Compound	Symmetry	Theory	Enthalpy of formation [eV/atom]
Sr₅Ag₅Zn₂	C2/m, No. 12	ML-DFT-PBEsol	-0.21
Rb₅SnP₃	P2₁/c, No. 14	ML-r2SCAN+rVV10	-0.49